Neural-network predictions for known or invented materials

Crystal & Method & Remark & Result \\
\hline
GaN channel with a Zr$_{0.9}$Ti$_{0.1}$O$_{1.22}$N$_{0.52}$ dielectric & ML-r2SCAN with hybrid band edges & a learned potential made the glass; this method failed a lab check & conduction band offset (Zr$_{0.9}$Ti$_{0.1}$O$_{1.22}$N$_{0.52}$ minus GaN) 0.52 eV \\
4H-SiC channel with a Nb$_{0.6}$La$_{0.4}$O$_{2.1}$ dielectric & ML-r2SCAN with hybrid band edges & a learned potential made the glass; this method failed a lab check & conduction band offset (Nb$_{0.6}$La$_{0.4}$O$_{2.1}$ minus 4H-SiC) -0.11 eV \\
amorphous Nb1S1.82N0.45 on GaN & ML-r2SCAN with hybrid band edges & a learned potential made the glass; this method failed a lab check & conduction band offset (Nb$_1$S$_{1.82}$N$_{0.45}$ minus GaN) 0.61 eV \\
GaN channel with a Hf$_{0.6}$Ge$_{0.4}$O$_2$ dielectric & ML-r2SCAN with hybrid band edges & a learned potential made the glass; this method failed a lab check & conduction band offset (Hf$_{0.6}$Ge$_{0.4}$O$_2$ minus GaN) 1.71 eV \\
1L-MoS$_2$ channel with a Hf$_{0.8}$Ti$_{0.2}$O$_{1.71}$N$_{0.19}$ dielectric & ML-r2SCAN with hybrid band edges & a learned potential made the glass; this method failed a lab check & conduction band offset (Hf$_{0.8}$Ti$_{0.2}$O$_{1.71}$N$_{0.19}$ minus MoS$_2$) 1.62 eV \\
1L-WS$_2$ channel with a Ti$_{0.8}$Al$_{0.2}$O$_{1.9}$ dielectric & ML-r2SCAN with hybrid band edges & a learned potential made the glass; this method failed a lab check & conduction band offset (Ti$_{0.8}$Al$_{0.2}$O$_{1.9}$ minus WS$_2$) 0.18 eV \\
3C-SiC channel with a Tm$_{0.6}$Al$_{0.4}$O$_{1.5}$ dielectric & ML-r2SCAN with hybrid band edges & a learned potential made the glass; this method failed a lab check; 4f levels left out & conduction band offset (Tm$_{0.6}$Al$_{0.4}$O$_{1.5}$ minus 3C-SiC) 2.93 eV \\
Ge$_7$Sn channel with a Nb$_2$O$_5$ dielectric & ML-r2SCAN with hybrid band edges & a learned potential made the glass; this method failed a lab check & conduction band offset (Nb$_2$O$_5$ minus Ge$_7$Sn) 1.35 eV \\
amorphous Ca0.5P0.5O1.5N0.17 on 4H-SiC & ML-r2SCAN with hybrid band edges & a learned potential made the glass; this method failed a lab check & conduction band offset (Ca$_{0.5}$P$_{0.5}$O$_{1.5}$N$_{0.17}$ minus 4H-SiC) 2.39 eV \\
GaP channel with a SnSrO$_3$ dielectric & ML-r2SCAN with hybrid band edges & a learned potential made the glass; this method failed a lab check & conduction band offset (SnSrO$_3$ minus GaP) -0.43 eV \\
4H-SiC channel with a Si$_{0.6}$Sn$_{0.4}$O$_2$ dielectric & ML-r2SCAN with hybrid band edges & a learned potential made the glass; this method failed a lab check & conduction band offset (Si$_{0.6}$Sn$_{0.4}$O$_2$ minus 4H-SiC) -0.07 eV \\
GaN channel with a La$_{0.5}$Zr$_{0.5}$O$_{1.5}$N$_{0.17}$ dielectric & ML-r2SCAN with hybrid band edges & a learned potential made the glass; this method failed a lab check & conduction band offset (La$_{0.5}$Zr$_{0.5}$O$_{1.5}$N$_{0.17}$ minus GaN) 1.48 eV \\
amorphous Al0.9Ca0.1O1.45 on InAs & ML-r2SCAN with hybrid band edges & a learned potential made the glass; this method failed a lab check & conduction band offset (Al$_{0.9}$Ca$_{0.1}$O$_{1.45}$ minus InAs) 3.58 eV \\
amorphous Ta0.7Ti0.3O2.35 on 4H-SiC & ML-r2SCAN with hybrid band edges & a learned potential made the glass; this method failed a lab check & conduction band offset (Ta$_{0.7}$Ti$_{0.3}$O$_{2.35}$ minus 4H-SiC) 0.11 eV \\
GaN channel with a Ge$_{0.7}$Zr$_{0.3}$O$_2$ dielectric & ML-r2SCAN with hybrid band edges & a learned potential made the glass; this method failed a lab check & conduction band offset (Ge$_{0.7}$Zr$_{0.3}$O$_2$ minus GaN) 1.39 eV \\
amorphous Zr0.6Ca0.4O1.6 on Si & ML-r2SCAN with hybrid band edges & a learned potential made the glass; this method failed a lab check & conduction band offset (Zr$_{0.6}$Ca$_{0.4}$O$_{1.6}$ minus Si) 1.49 eV \\
GaN channel with an Er$_{0.7}$B$_{0.3}$N dielectric & ML-r2SCAN with hybrid band edges & a learned potential made the glass; this method failed a lab check; 4f levels left out & conduction band offset (Er$_{0.7}$B$_{0.3}$N$_1$ minus GaN) 0.56 eV \\
amorphous Ti0.8Zr0.2O2 on monolayer WS2 & ML-r2SCAN with hybrid band edges & a learned potential made the glass; this method failed a lab check & conduction band offset (Ti$_{0.8}$Zr$_{0.2}$O$_2$ minus WS$_2$) 0.18 eV \\
3C-SiC channel with a N$_{0.9}$Be$_{0.1}$O$_{2.35}$ dielectric & ML-r2SCAN with hybrid band edges & a learned potential made the glass; this method failed a lab check & conduction band offset (N$_{0.9}$Be$_{0.1}$O$_{2.35}$ minus 3C-SiC) 2.35 eV \\
GaN channel with a Sm$_{0.6}$Hf$_{0.4}$O$_{1.7}$ dielectric & ML-r2SCAN with hybrid band edges & a learned potential made the glass; this method failed a lab check; 4f levels left out & conduction band offset (Sm$_{0.6}$Hf$_{0.4}$O$_{1.7}$ minus GaN) 1.59 eV \\
1L-WS$_2$ channel with a Ho$_2$O$_3$ dielectric & ML-r2SCAN with hybrid band edges & a learned potential made the glass; this method failed a lab check; 4f levels left out & conduction band offset (Ho$_2$O$_3$ minus WS$_2$) 2.91 eV \\
4H-SiC channel with a Sc$_{0.7}$Zr$_{0.3}$O$_{0.66}$N$_{0.66}$ dielectric & ML-r2SCAN with hybrid band edges & a learned potential made the glass; this method failed a lab check & conduction band offset (Sc$_{0.7}$Zr$_{0.3}$O$_{0.66}$N$_{0.66}$ minus 4H-SiC) -0.32 eV \\
3C-SiC channel with a SnO$_2$ dielectric & ML-r2SCAN with hybrid band edges & a learned potential made the glass; this method failed a lab check & conduction band offset (SnO$_2$ minus 3C-SiC) -1.42 eV \\
amorphous Ga0.5Zn0.5O0.76N0.33 on GaP & ML-r2SCAN with hybrid band edges & a learned potential made the glass; this method failed a lab check & conduction band offset (Ga$_{0.5}$Zn$_{0.5}$O$_{0.76}$N$_{0.33}$ minus GaP) -0.68 eV \\